compound	symmetry	system	method	result
O₈PVY₂	I4₁/a	at 300 K	ML-r²SCAN	monoisotopic lattice thermal conductivity 6.9 W/m·K
sodium indate	I4̄2d	-	ML-r2SCAN+rVV10	isotropic average of the lattice thermal conductivity tensor at 300 K without isotopic disorder (phonon Boltzmann equation, r2SCAN meta-GGA) 8.9 W/m·K
Al₂BaIn₆O₁₉Zn₆	P3̄1c	at 300 K	ML-r²SCAN	monoisotopic lattice thermal conductivity 5.5 W/m·K
Cr₄S₈Sn	F4̄3m	at 300 K	ML-r²SCAN	monoisotopic lattice thermal conductivity 13.3 W/m·K
AlB₂NiO₇Rh	Cmm2	at 300 K	ML-r2SCAN+U	monoisotopic lattice thermal conductivity 30.0 W/m·K
GaAl3N4	Pm	temperature: 300	ML-r²SCAN	isotropic average of the lattice thermal conductivity tensor at 300 K without isotopic disorder (phonon Boltzmann equation, r2SCAN meta-GGA) 151 W/m·K
C₂₃H₂₈N₂O₅	C2	temperature: 300	ML-r²SCAN	isotropic average of the lattice thermal conductivity tensor at 300 K without isotopic disorder (phonon Boltzmann equation, r2SCAN meta-GGA) 1.27 W/m·K
KCr2OsO6	P6322	at 300 K	ML-r2SCAN+U	monoisotopic lattice thermal conductivity 10.2 W/m·K
DyNaS₂	R3̄m	temperature: 300	ML-r²SCAN	isotropic average of the lattice thermal conductivity tensor at 300 K without isotopic disorder (phonon Boltzmann equation, r2SCAN meta-GGA) 4.2 W/m·K
Fr2K5LiSnAs4	P63/mmc	-	ML-r²SCAN	isotropic average of the lattice thermal conductivity tensor at 300 K without isotopic disorder (phonon Boltzmann equation, r2SCAN meta-GGA) 0.60 W/m·K
At₂Fr	C2/m	-	ML-r²SCAN	isotropic average of the lattice thermal conductivity tensor at 300 K without isotopic disorder (phonon Boltzmann equation, r2SCAN meta-GGA) 0.277 W/m·K
Mg14CuAgBi4O22	P-1	at 300 K	ML-r²SCAN	monoisotopic lattice thermal conductivity 4.0 W/m·K
Pb₂PoTe	Fd3̄m	at 300 K	ML-r2SCAN+rVV10	monoisotopic lattice thermal conductivity 1.04 W/m·K
Ga₃NO₆Sc₂	P3m1	-	ML-r²SCAN	isotropic average of the lattice thermal conductivity tensor at 300 K without isotopic disorder (phonon Boltzmann equation, r2SCAN meta-GGA) 20.2 W/m·K
Cl₆ORa₄	P6₃mc	at 300 K	ML-r2SCAN+rVV10	monoisotopic lattice thermal conductivity 1.00 W/m·K
H₄IMoNO₆	Pna2₁	at 300 K	ML-r2SCAN+U	monoisotopic lattice thermal conductivity 1.27 W/m·K
Ba3SnZr2O9	P-3m1	at 300 K	ML-r²SCAN	monoisotopic lattice thermal conductivity 5.7 W/m·K
AgAlBa₂Te₄	I4̄2m	-	ML-r²SCAN	isotropic average of the lattice thermal conductivity tensor at 300 K without isotopic disorder (phonon Boltzmann equation, r2SCAN meta-GGA) 0.72 W/m·K
BaSr2O3	Cc	-	ML-r2SCAN+rVV10	isotropic average of the lattice thermal conductivity tensor at 300 K without isotopic disorder (phonon Boltzmann equation, r2SCAN meta-GGA) 3.5 W/m·K
BiPbRb	Pnma	at 300 K	ML-r²SCAN	monoisotopic lattice thermal conductivity 0.269 W/m·K
Mg3TeO6	R3	at 300 K	ML-r²SCAN	monoisotopic lattice thermal conductivity 12.1 W/m·K
LuMg₆RbS₈	C2	temperature: 300	ML-r²SCAN	isotropic average of the lattice thermal conductivity tensor at 300 K without isotopic disorder (phonon Boltzmann equation, r2SCAN meta-GGA) 3.4 W/m·K
tin selenohypodiphosphate	Aem2	temperature: 300	ML-r2SCAN+rVV10	isotropic average of the lattice thermal conductivity tensor at 300 K without isotopic disorder (phonon Boltzmann equation, r2SCAN meta-GGA) 0.56 W/m·K
NbNd₃O₁₄PbSi₃	C2/c	-	ML-r²SCAN	isotropic average of the lattice thermal conductivity tensor at 300 K without isotopic disorder (phonon Boltzmann equation, r2SCAN meta-GGA) 1.42 W/m·K
cesium hexachlorotellurate	Fm3̄m	at 300 K	ML-r2SCAN+rVV10	monoisotopic lattice thermal conductivity 0.63 W/m·K
Bi₂LaNa₃S₆	P2₁	-	ML-r2SCAN+rVV10	isotropic average of the lattice thermal conductivity tensor at 300 K without isotopic disorder (phonon Boltzmann equation, r2SCAN meta-GGA) 1.04 W/m·K
ThRuTaO6	P-31c	at 300 K	ML-r²SCAN	monoisotopic lattice thermal conductivity 5.3 W/m·K
BaNb2Tl2WO12	P42/mnm	temperature: 300	ML-r²SCAN	isotropic average of the lattice thermal conductivity tensor at 300 K without isotopic disorder (phonon Boltzmann equation, r2SCAN meta-GGA) 2.11 W/m·K
Cl₂NbSe₂	C2/m	-	ML-r2SCAN+rVV10	isotropic average of the lattice thermal conductivity tensor at 300 K without isotopic disorder (phonon Boltzmann equation, r2SCAN meta-GGA) 5.0 W/m·K
Mg₃Sb₆Si₂Sn	P1̄	temperature: 300	ML-r²SCAN	isotropic average of the lattice thermal conductivity tensor at 300 K without isotopic disorder (phonon Boltzmann equation, r2SCAN meta-GGA) 3.3 W/m·K
BF₁₄MoTlV₂	Cmmm	at 300 K	ML-r2SCAN+U	monoisotopic lattice thermal conductivity 0.78 W/m·K
GeSeSnTe	Pmc2₁	-	ML-r2SCAN+rVV10	isotropic average of the lattice thermal conductivity tensor at 300 K without isotopic disorder (phonon Boltzmann equation, r2SCAN meta-GGA) 1.60 W/m·K